Estimates from a network trained on simulations for materials that may not exist (not simulated directly).

ML-r2SCAN meta-GGA run on LaScAg₄ intermetallic (F-43m, No. 216) finished: predicted band gap = 0.0 eV
ML-r2SCAN with hybrid band edges run on amorphous Al₀.₅B₀.₅O₀.₃₃N₀.₇₈ on SiGe (remark: a learned potential made the glass; this method failed a lab check) finished: electron tunneling barrier = 2.2 eV